Task: estimate the ML-r2SCAN+rVV10 with HSE06 band edges result for 1L tin diselenide contacted by titanium carbide (100) (remark: this method failed a lab check).
Answer: electron barrier 0.08 eV

Task: estimate the ML-r2SCAN+rVV10 with HSE06 band edges result for orthorhombic lead zirconate (001) on top of tetragonal K2HgO2(001).
Answer: valence offset (film less substrate) 1.50 eV

Task: estimate the ML-r2SCAN+rVV10 result for BaP2S6 in Cmcm, #63.
Answer: electron effective mass 1.44 electron masses

Task: estimate the ML-DFT (r2SCAN) result for the (10-10) surface plane of PdRe2 in P63/mmc, #194.
Answer: work function 4.86 eV

Q: What does ML-r2SCAN+rVV10 give for the osmium(0001)–tungsten trioxide (010) interface (remark: this method failed a lab check)?
A: The work of separation is 0.89 J/m².

Q: What does ML-DFT (r2SCAN) give for the (1 0 2) surface plane of PtZnGa in P4/nmm, #129?
A: The work function is 4.53 eV.

Task: estimate the ML-hybrid DFT (HSE06) result for CsNaPoPt in P1.
Answer: predicted band gap 1.16 eV

Q: What does ML-DFT (r2SCAN) give for a-Ni16Se84 (remark: a learned potential made the glass)?
A: The static dielectric constant is 10.1.

Q: What does ML-DFT (r2SCAN) give for Sm2ZnHfO6 in P21/c, #14 (remark: without LO-TO splitting)?
A: The highest zone-center phonon is 672 cm⁻¹.

Task: estimate the ML-r2SCAN+rVV10 with HSE06 band edges result for 1L MoSi2N4 contacted by Ti3C2Cl2 (remark: this method failed a lab check).
Answer: electron barrier 1.24 eV

Task: estimate the ML-r2SCAN+rVV10 with HSE06 band edges result for orthorhombic antiperovskite Ba3GeO(010) on top of cubic gallium nitride (110).
Answer: valence offset (film less substrate) 2.32 eV

Q: What does ML-hybrid DFT (HSE06) give for Ca3Te2S in Cmc21?
A: The electronic permittivity is 4.28.

Task: estimate the ML-r2SCAN+rVV10 result for a-TeO2-Ta2O5-SiO2 (19 mol% Ta2O5 and 13.1 mol% SiO2, balance TeO2) (remark: a learned potential made the glass).
Answer: density 5.86 g/cm³

Q: What does ML-r2SCAN+rVV10 give for monolayer MoSSe (S side down) on Ti2CCl2?
A: The unrelaxed work of separation is 0.30 J/m².

Task: estimate the ML-DFT (r2SCAN) result for the (1 2 2) surface plane of Cu5Au4Al in P-1, #2.
Answer: surface energy 1.20 J/m²

Q: What does ML-DFT (r2SCAN) give for the a-SiO2–In3Be interface (remark: a learned potential made the glass; this method failed a lab check)?
A: The effective work function is 3.93 eV.

Task: estimate the ML-DFT (r2SCAN) result for a neutral vacancy on the oxygen sublattice in CdNb2V2O11 in R-3m, #166 (at the O-rich extreme).
Answer: formation energy 4.16 eV

Q: What does ML-DFT (r2SCAN) give for the (0 0 1) surface plane of BaGd2Si3O10 in P21/m, #11?
A: The ionization energy is 5.97 eV.

Task: estimate the ML-DD-RSH-CAM with spin-orbit coupling result for In6SbAsS12 in Ama2, #40.
Answer: predicted band gap 2.26 eV

Q: What does ML-hybrid DFT (HSE06) give for the (1 2 0) surface plane of Cs2SiTe3 in P42/m, #84 (from the bulk band edges)?
A: The ionization energy is 4.28 eV.

Q: What does ML-DFT (r2SCAN) give for Mn2V2GaAlC2 in P-6m2?
A: The shear modulus is 115 GPa.

Task: estimate the ML-DFT (r2SCAN) result for the (3 1 1) surface plane of Li5Ti3Al2IrN2 in Fd-3m, #227.
Answer: surface energy 1.44 J/m²

Task: estimate the ML-DFT (r2SCAN) result for the a-Al2O3–Pt3Mo interface (remark: a learned potential made the glass; this method failed a lab check).
Answer: effective work function 5.03 eV

Q: What does ML-r2SCAN+rVV10 give for Sc4N3Se in I41/amd, #141?
A: The shear modulus is 123 GPa.